Machine-learning estimates, not calculations

| Formula | Theory | Remark | W_sep [J m-2] |
|---|---|---|---|
| tetragonal Ca4As2O (001) with a 3C-Ag (111) overlayer | estimated r²SCAN+rVV10 | this method failed a lab check: work of separation | 1 |
| Cmcm LaRh(010) on R-3m MoB2(01-12) | estimated r²SCAN+rVV10 | - | 2.37 |
| hexagonal SrIn2P2 (10-10) with a cubic PbF2 (110) overlayer | estimated r²SCAN+rVV10 | - | 0.43 |
| Cmcm HfGe2(010) on Fm-3m PtSn2(111) | estimated r²SCAN+rVV10 | - | 1.82 |
| wurtzite-derived Zn2PN3 (100) with a layered perovskite Ca3Ti2O7 (110) overlayer | estimated r²SCAN+rVV10 | - | 1.47 |
| B1 MgO (100) with a body-centered cubic Na (110) overlayer | estimated r²SCAN+rVV10 | this method failed a lab check: work of separation | 0.2 |
| ZnAl2O4 (001) with a Mg (0001) overlayer | estimated r²SCAN+rVV10 | this method failed a lab check: a work of adhesion's change between two substrates | 1.01 |
| Pt3Sn(111) on Ta-ended TaN(10−11) (tungsten carbide structure) | estimated r²SCAN+rVV10 | this method has passed no lab check, and failed one on pairs that react | 4.35 |
| Pm-3m NdHg(100) on I4/mmm Sr4As2O(001) | estimated r²SCAN+rVV10 | this method failed a lab check: work of separation | 1.06 |
| monoclinic TaS3 (10-1) with a tetragonal TaP (103) overlayer | estimated r²SCAN+rVV10 | - | 0.51 |
| orthorhombic Rb2Se3 (110) with an orthorhombic Ba2ZnAs2 (110) overlayer | estimated r²SCAN+rVV10 | - | 0.58 |
| cubic LiCl (100) with a monoclinic ScTaO4 (110) overlayer | estimated r²SCAN+rVV10 | - | 0.45 |
| P4/mmm FePt(101) on R-3m CuGaO2(11-20) | estimated r²SCAN+rVV10 | this method failed a lab check: work of separation | 1.5 |
| hexagonal AlB2 (10-11) with a hexagonal YGa2 (10-11) overlayer | estimated r²SCAN+rVV10 | - | 1.87 |
| Mo2N (001) with a Ta (110) overlayer | estimated r²SCAN+rVV10 | this method has passed no lab check, and failed one on pairs that react | 4.5 |
| cubic RuTe2 (110) with a hexagonal La (0001) overlayer | estimated r²SCAN+rVV10 | this method failed a lab check: work of separation | 2.75 |